Estimates, from a fitted model

Columns: ML-estimated highest phonon frequency [cm⁻¹]; ML-estimated thermal conductivity λ [W/(m K)]; ML-estimated Vickers hardness H_V [HV]; ML-estimated atomic volume Ω [Å³]; ML-estimated Debye temperature [K]
Ge0.9Pb0.1: 285, 4.38, 470, 23.9, 300
RbC3: 2438, 8.1, 240, 21.4, 210
K2Mn3Cu6Ge5Se17: 312, 0.86, 240, 24.0, 210
NdAg2F5: 425, 0.82, 180, 14.70, 220
PbB2: 999, 29.2, 772, 13.84, 310
RbCeSi2O5.7S0.3: 1079, 2.16, 730, 15.94, 390
GaAs0.48P0.52: 365, 21.7, 800, 21.4, 390
ZnH4Hg2(ClO2)2: 2514, 0.95, 120, 13.48, 190
Cu(AsF6)F [P1]: 804, 2.38, 220, 13.73, 220
Rb3Pb: 108, 0.60, 45, 53.7, 95
Cl6ErRb3: 269, 0.94, 48, 34.2, 170
BeReH9: 2519, 3.63, 190, 8.87, 320
Cs2ZnI4 (cesium tetraiodozincate): 162, 0.478, 46, 47.1, 95
HoBi2: 130, 16.2, 150, 29.0, 160
GdSbO4: 755, 5.7, 694, 13.14, 410
Cl4LaSr [C2/c, No. 15]: 234, 1.32, 140, 27.5, 220